# Neural-network predictions for possibly hypothetical materials (not calculations)

We ran ML-r2SCAN+rVV10 on Fe(110) on BN(110) (zinc blende structure) (remark: this method failed a lab check) and found that its ideal work of separation is 2.53 J m-2.

When antisite gallium on the indium sublattice (Ga<sub>In</sub>) in InGaSb<sub>4</sub> (Cmc2<sub>1</sub>, no. 36) is calculated with ML-HSE06 hybrid DFT (remark: further charges may be stable), the ε(+/0) − E<sub>v</sub> is 0.01 eV.

We ran ML-DFT (PBEsol) on a (107)-oriented surface of Ta<sub>3</sub>Re<sub>2</sub> (I4/mmm, no. 139) and found that its specific surface energy is 3.53 J m-2.

When the hexagonal Na<sub>3</sub>Sb(10-10)/orthorhombic NiSi(011) interface is calculated with ML-r2SCAN+rVV10 (remark: this method failed a lab check), the ideal work of separation is 1.20 J m-2.

We ran ML-r2SCAN meta-GGA on SrH<sub>2</sub> (strontium dihydride) (Pnma, no. 62) (at 300 K) and found that its monoisotopic lattice thermal conductivity is 9.3 W/m·K.

When PHF<sub>4</sub> (tetrafluorophosphorane) (Pbcm, no. 57) is calculated with ML-r2SCAN+rVV10, the formation energy per atom is -2.29 eV per atom.

When amorphous As-Te (44 at.% Te, balance As) is calculated with ML-r2SCAN+rVV10 (remark: a learned potential made the glass), the gravimetric density is 5.29 g/cc.

When 1L-arsenene contacted by PdBi<sub>2</sub> is calculated with ML-r2SCAN+rVV10, the energy per unit area to separate the interface into unrelaxed slabs is 0.32 J m-2.

We ran ML-HSE06 hybrid DFT on a (100)-oriented surface of tetragonal zirconium oxide (from the bulk band edges) and found that its ionization energy is 7.00 eV.

We ran ML-r2SCAN meta-GGA on Te in Al at 600 K and found that its grain boundary segregation free energy is -1.08 eV.

We ran ML-r2SCAN meta-GGA on InCu4Te9Rh2O2 (Pc) and found that its estimated E<sub>g</sub> is 0.00 eV.

We ran ML-HSE06 hybrid DFT on Rb<sub>2</sub>GeF<sub>6</sub> (rubidium hexafluorogermanate) (Fm-3m, no. 225) and found that its high-frequency dielectric constant ε<sub>∞</sub> is 1.90.